Machine-learning estimates for known or invented materials (not calculations).

With ML-HSE, we obtain for the (011) orthorhombic Lu$_{2}$O$_{3}$ surface [Immm, #71] (from the bulk band edges) an ionization potential (IP) of 6.83 eV.